Estimates from a network trained on simulations for known or invented materials (not first-principles results).

[ML-r2SCAN] ordered La3Mg0.5Zn1.5 (space group P4mm): plasma energy = 2.58 eV
[ML-r2SCAN] Si4CuGa (space group C2/c): plasma energy = 2.65 eV